Calculated results with some random noise added

SiGe, ordered as zinc blende (the real alloy is random), C_Si-V_Si pair; approximate HSE06 (remark: C_Si–v_Si(0) can rearrange into a lower defect; C_Si–v_Si can rearrange into a lower defect; C_Si(0) can rearrange into a lower defect); binding energy in the neutral charge state: 0.52 eV
α-Ge, single Ga atom replacing Ge and S at a site normally held by Ge on neighbouring sites; approximate HSE06; charge-conserving binding energy for Ga_Ge(-1) + S_Ge(0) → Ga_Ge–S_Ge(-1): 0.84 eV
zinc-blende GaAs (space group F-43m), nearest-neighbor pair of magnesium on the gallium site and substitutional gallium on the arsenic sublattice; approximate HSE06; binding energy (positive if they attract) (Ga_As(+1) + Mg_Ga(-1) → Ga_As–Mg_Ga(0)): 0.73 eV
β-Ga2O3 (space group C2/m), F_O-O_i complex; approximate HSE06 (remark: F_O–O_i(-1) has rearranged away from the named sites); complex binding energy for total charge -1: 2.98 eV